1. AlAs0.375Sb0.625/In0.5Al0.5As on InP(001): ML-HSE06 + SOC (remark: this method failed a lab check) valence band lineup (first layer measured from the second layer) 0.43 eV
2. InGaP (In fraction 0.8125)/ZnSeTe (Te fraction 0.5) interface, pseudomorphic on InP(001): ML-HSE06 + SOC (remark: this method failed a lab check) valence band lineup (first layer measured from the second layer) -0.05 eV
3. Zn0.125Cd0.875S0.5Te0.5/GaAsSb (Sb fraction 0.6875) interface, pseudomorphic on GaSb(001): ML-HSE06 + SOC (remark: this method failed a lab check) valence band lineup (first layer measured from the second layer) -1.00 eV
4. AlPSb (Sb fraction 0.8125)/InAlAs (In fraction 0.8125) interface, pseudomorphic on InAs(001): ML-HSE06 + SOC (remark: this method failed a lab check) valence band lineup (first layer measured from the second layer) 0.18 eV
5. In0.3125Al0.375Ga0.3125As/indium phosphide interface, pseudomorphic on InAs(110): ML-HSE06 + SOC (remark: this method failed a lab check) valence band lineup (first layer measured from the second layer) 0.31 eV
6. aluminum antimonide/In0.5Ga0.5As0.3125P0.6875 interface, pseudomorphic on GaSb(110): ML-HSE06 + SOC (remark: this method failed a lab check) valence band lineup (first layer measured from the second layer) 0.23 eV
7. InAsP (P fraction 0.6875)/InAlP (In fraction 0.1875) interface, pseudomorphic on InAs0.3125P0.6875(110): ML-HSE06 + SOC (remark: this method failed a lab check) valence band lineup (first layer measured from the second layer) 0.24 eV
8. CdSe0.9375Te0.0625/In0.4375Al0.5625Sb on InP(001): ML-HSE06 + SOC (remark: this method failed a lab check) valence band lineup (first layer measured from the second layer) -1.40 eV